# Neural-network predictions for materials that may not exist (not first-principles results)

1. Zr9Ti3B16Mo4(31-1) surface in Pm: ML-DFT-r2SCAN adsorption energy of O by r2SCAN -2.90 eV
2. BiCo4B(010) surface in Pmc21: ML-RPBE adsorption energy of O by RPBE 0.98 eV